Zr12Fe6Te (space group #204) / ML-DFT-r2SCAN / predicted band gap including spin-orbit coupling: 0.00 eV
Ca2Mo3S8 (space group P-1), at 300 K / ML-r2SCAN+U / median speed of heat-carrying phonons: 2.73 km/s
P2Ir9C (space group #4) / ML-DFT-r2SCAN / reflectivity at 550 nm: 57.3 %
W2Ti3As (space group #194) / ML-DFT-r2SCAN / reflectivity at 450 nm: 53.4 %
Co14RuSi (space group #75) / ML-DFT-r2SCAN / predicted band gap including spin-orbit coupling: 0.00 eV
Al2SbP (space group #115) / ML-r2SCAN+rVV10 / bulk modulus of elasticity: 71 GPa
YSeBr (space group #62), at 300 kelvin / ML-r2SCAN+rVV10 / median speed of heat-carrying phonons: 1.72 km/s
Rb3LiTeF9 (space group P-1) / ML-DFT-r2SCAN / predicted band gap including spin-orbit coupling: 0.56 eV
SrAlSiH (space group #156) / ML-DFT-r2SCAN / electron eff. mass (ab plane): 0.31 m_e
Rh4Ni6S19 (space group #197) / ML-DFT-r2SCAN / energy by which FM order is favored over the best competing order: -12 meV per magnetic atom
Gd2Hf5Sc3O20 (space group #189) / ML-r2SCAN+U / μ0M: 0.286 T
Sm3Au3Ga8 (space group Immm) / ML-DFT-r2SCAN / ε1 at 633 nm: 0.7
ZnHg3Te4 (space group #38) / ML-r2SCAN+rVV10 and r2SCAN / maximum IR mode intensity: 260 km/mol
Mn12Zn9Ga16Sn4Pt3 (space group #216) / ML-DFT-r2SCAN / interband contribution to ε2 at 5 eV: 8.7
Na (100) [Im-3m]/ZnS (11-20) [R3m] / ML-r2SCAN+rVV10 / shortest interatomic distance across the interface: 2.66 Å
Ti4CoCuNiAg (space group #12) / ML-DFT-r2SCAN / wavelength of the dip in reflectivity: 543 nm